Machine-learning estimates, not calculations

formula, space group, case, functional, binding energy of the pair in charge state -1 [eV]
HfO2, Pca21, silver at a hafnium site paired with strontium on the hafnium site, surrogate HSE06, 1.09